Properties predicted by machine learning for known or invented materials (not calculations):

According to ML-r²SCAN, Au3BaCa2 in P4/mmm has an estimated bandgap of 0.00 eV.